Estimates, from a fitted model

For each compound: ML-estimated energy gap [electron-volts]; ML-estimated shear modulus [GPa]; ML-estimated static dielectric constant
Mg3N1.95O0.05, 3.0 84 10.2
HgZrS3, 1.8 21.4 29.4
CuS0.95Se0.05O4, 2.8 34.2 7.7
V4Er2O13, 2.9 39.7 12.3
Al0.68Mn0.32N, 3.0 103 12.0
Sr3Fe2WO9, 2.1 67 33.2
Ca2.5Eu2.5P8, 0.9 33.9 16.8
CsLaZrO4, 5.0 46.3 24.7
TlCoH3, 1.9 21.1 22.8
Bi2PdS6, 0.75 20.6 36.6
KNa0.98Ag0.02S, 3.1 14.3 8.3
K8Co4SO12, 1.8 15.4 7.6
Cs6Cl3.6Br0.4O, 3.6 7.3 7.1
Al3.88Ag0.12SiC4, 2.3 114 13.8
Ama2 EuGeHgS4, 2.3 19.6 12.3
ZnTl4S3, 1.5 9.9 26.0
Fe6Cu4SnIrS13, 0.50 28.0 15.5
Nd2TlCuO4, 2.3 36.6 20.3
Y2.97Ho0.03Fe5O12, 2.0 73 17.8
TiCuS2, 0.79 38.0 24.8
CdIBr, 3.8 9.0 9.7
GaN0.31As0.69, 1.1 58 13.3
CuBr0.3I0.7, 2.9 14.1 6.8
Ni0.25Zn0.75O, 3.4 70 14.5